Cr1 Ga2 Mo3 O15 Rb2 in R-3m, No. 166 / ML-r²SCAN / effective mass of electrons 15.6 m_e
Ag<sub>3</sub>AlF<sub>6</sub> (silver hexafluoroaluminate) in Fm-3m, No. 225 / ML-r²SCAN / effective mass of electrons 0.51 m_e
As2 Na10 O5 Se5 in Pbcm, No. 57 / ML-r²SCAN / effective mass of electrons 0.49 m_e
Cl1 Np1 Sb1 Se2 in P2<sub>1</sub>, No. 4 / ML-r2SCAN+rVV10 / effective mass of electrons 5.6 m_e
Cs1 K2 O9 in I-4m2, No. 119 / ML-r²SCAN / effective mass of electrons 7.6 m_e
pyrite-type magnesium fluoride / ML-r²SCAN / effective mass of electrons 0.51 m_e
Ag9 F16 H4 Na3 in Pmmn, No. 59 / ML-r2SCAN+rVV10 / effective mass of electrons 0.68 m_e
La1 O32 Sc1 V8 Y6 in P-1, No. 2 / ML-r²SCAN / effective mass of electrons 6.9 m_e